README: all listed values are machine-learned estimates of what the stated method would give and should not be cited as calculations or measurements. Some random noise has been added.

In the ML-predicted HSE06 description of one Zr atom in an interstitial position and the O_i defect on neighbouring sites in germanium, the neutral binding energy (referenced to the two isolated neutral defects, positive if pairing is favoured) is 0.9 eV.
ML-predicted r2SCAN+rVV10 puts the relaxed separation work (lower of the values for leaving the impurity on the film or on the substrate) for the TiN(001)-on-HfO2(101) (tetragonal zirconia structure) interface carrying S impurities at 1.1e15 cm⁻² (remark: this method failed a lab check: a work of adhesion's change between two substrates) at 0.5 J/m2.
For the neutral-state binding energy for GeO2 (P42/mnm) with one Hf atom in an interstitial position sitting right next to a single P atom replacing O, the ML-predicted HSE06 value is about 2.0 eV.
For reference, the ML-predicted HSE06 binding energy (cost of moving the two defects far apart, all species neutral) for one Na atom in an interstitial position next to the B interstitial in Si2N2O is about 1.8 eV.
ML-predicted r2SCAN+rVV10 predicts the relaxed separation energy per unit area for Al(001) on C54-type TiSi2(111) with 3.7 atoms/nm² of B between them (remark: this method has passed no lab check, and failed one on pairs that react) to be 2.1 J/m2.
For the complex binding energy (sum of the two neutral formation energies minus that of the neutral pair) of one N atom in an interstitial position immediately neighbouring a substitutional W atom in silicon, ML-predicted HSE06 yields 2.4 eV.
